A fitted model's guesses for materials that may not exist

ML-r²SCAN+rVV10 run on C2/c NdB3O6(10-1) on R3m MoS2(0001) (remark: this method failed a lab check) finished: interface separation energy = 0.34 J m-2
ML-r²SCAN+rVV10 run on Fm-3m PbTe(110)/I41/a ZrGeO4(001) interface (remark: this method failed a lab check) finished: interface separation energy = 0.38 J m-2